compound & symmetry & functional & bulk modulus [GPa] \\
\hline
BaCoF$_4$ (barium cobalt fluoride) & #36 & ML-r2SCAN meta-GGA & 64 \\
LaGa$_2$Mn$_2$ intermetallic & #139 & ML-r2SCAN meta-GGA & 74 \\